ML-r2SCAN predicts that monoclinic LiNb₃O₈ (lithium triniobate) (space group Cm) has a mh* of 5 mₑ.

ML-r2SCAN+rVV10 gives amorphous Ti₀.₈₈Ga₀.₁₂O₁.₉₄ (remark: a learned potential made the glass) a volumetric mass density of 4.0 g/cm³.

ML-HSE06+SOC predicts that the Ge₀.₂₅Si₀.₇₅/Ga₀.₃₁₂₅Al₀.₆₈₇₅As interface, (001) orientation, at the in-plane lattice constant of Si (remark: this method failed a lab check) has a conduction band offset (Al₀.₆₈₇₅Ga₀.₃₁₂₅As relative to Si₀.₇₅Ge₀.₂₅) of 0.2 eV.

ML-r2SCAN gives hexagonal BaLaMg₃Ga₃Ag₃ (space group P6̄2m) a ħω_p of 3.6 eV.

ML-r2SCAN predicts that the (100) surface of AgCd2GaS4 (space group P2) has a valence band maximum below the vacuum level of 6.1 eV.

an ML model of a dielectric-dependent hybrid+SOC gives the BaTiO₃/Sr₀.₅Ba₀.₅TiO₃ interface, (001) orientation, at the in-plane lattice constant of K₀.₅Ag₀.₅NbO₃ (remark: this method failed a lab check) a conduction band offset (Ba₀.₅Sr₀.₅TiO₃ relative to BaTiO₃) of 0.1 eV.

ML-r2SCAN predicts that Al2SiO5 (space group P-1) (temperature: 300) has an isotropic average of the lattice thermal conductivity tensor at room temperature without isotopic disorder (phonon Boltzmann equation, r2SCAN meta-GGA) of 25 W/m·K.

ML-r2SCAN predicts that triclinic C₁₃H₁₄ClNO₇S (space group P1̄) (remark: without LO-TO splitting) has a top zone-centre optical mode of 3284 cm-1.

ML-r2SCAN predicts that cubic CsBC₃BrF₉ (space group P2₁3) has an effective mass of electrons of 9 mₑ.

ML-r2SCAN+rVV10 predicts that SiGe (110) (F4̄3m) on top of Bi₂Se₃ (0001) (R3̄m), coincidence cell 2 (remark: this method failed a lab check) has a work of separation of 0.6 J m-2.

ML-r2SCAN gives amorphous HfO₂-In₂O₃-ZrO₂ (30.7 mol% ZrO₂ and 22.7 mol% In₂O₃, balance HfO₂) (remark: a learned potential made the glass) an εs of 19.

ML-HSE06+SOC gives GaAs0.875P0.125/AlP on In0.375Al0.625As(110) (remark: this method failed a lab check) a conduction band offset (AlP relative to GaAs₀.₈₇₅P₀.₁₂₅) of 0.1 eV.

ML-r2SCAN predicts that a (313̄)-oriented surface of monoclinic Hf₇P₄ (space group C2/m) has a surface energy per unit area of 1.8 J m-2.

ML-r2SCAN predicts that a (201̄)-oriented surface of monoclinic Mg₄Ti₃Zn₂O₁₂ (space group C2/m) has a surface energy per unit area of 1.1 J m-2.

ML-r2SCAN0 gives tetragonal RbAsH₄ (space group P4₂/nmc) an optical dielectric constant of 2.7.

ML-r2SCAN+rVV10 gives TiSi₂ (010) (Cmcm) on top of Bi₂Ti₄O₁₁ (201) (C2/c) (remark: this method failed a lab check) a work of separation of 1.8 J m-2.

ML-r2SCAN gives cubic Ca₂GaTiO₆ (space group Fm3̄m) a ħω_p of 2.2 eV.

ML-PBEsol gives cubic Re₂FeGa (space group Fm3̄m) an electrical resistivity at 300 K of 40 μΩ-cm.

ML-r2SCAN gives La4As3P3Ir8Pt2 (space group P3m1) a formation energy of -0.9 eV per atom.

ML-r2SCAN gives trigonal Ca₂Y₂ZnSb₂Au (space group P3̄m1) a ħω_p of 2.7 eV.

ML-r2SCAN predicts that amorphous Si51Hf49 oxynitride with 51% N (remark: a learned potential made the glass) has an εs of 14.

ML-r2SCAN+rVV10 gives amorphous HfO₂-GeO₂-Nb₂O₅ (18.4 mol% GeO₂ and 8.1 mol% Nb₂O₅, balance HfO₂) (remark: a learned potential made the glass) a volumetric mass density of 7.7 g/cm³.

ML-r2SCAN gives a Cu₃Au/Al₂O₃ gate stack (remark: a learned potential made the glass) a work of adhesion Wad for rigid separation of 0.9 J m-2.

ML-r2SCAN+rVV10 with HSE06 band edges predicts that BaO (100) (Fm3̄m)/CdSe (110) (F4̄3m) has a valence band offset (BaO relative to CdSe) of -0.2 eV.

ML-r2SCAN+rVV10 predicts that LaCuO₂ (011̄2) (R3̄m) on top of Pd₄S (001) (P4̄2₁c) (remark: this method failed a lab check) has a work of separation of 1.6 J m-2.

ML-r2SCAN gives a neutral indium monovacancy in orthorhombic IrMgIn (space group Pmmm) (under indium-rich conditions) a defect formation enthalpy ΔHf of 2.3 eV.

ML-r2SCAN predicts that W and Ti on each other's sites in TiTaW3Cd (space group P4/nmm) (charge: 0) has a site-exchange energy for two neighboring atoms of 0.1 eV.

ML-r2SCAN predicts that monoclinic Ca₂PtO₂Se₂ (space group C2/m) has an optical dielectric constant of 7.8.

an ML model of a learned potential predicts that amorphous Si31Te20Se49 has a volumetric mass density of 3.4 g/cm³.

ML-r2SCAN predicts that a (110)-oriented surface of orthorhombic Sc₃InO (space group Imma) has an electron work function of 3.5 eV.

ML-r2SCAN+rVV10 gives amorphous In₀.₅₃Ga₀.₃₁Sn₀.₁₆O₁.₅₈ (remark: a learned potential made the glass) a volumetric mass density of 6.4 g/cm³.

ML-r2SCAN+rVV10 predicts that amorphous Ga17As24Se59 (remark: a learned potential made the glass) has a Young's modulus of 21 GPa.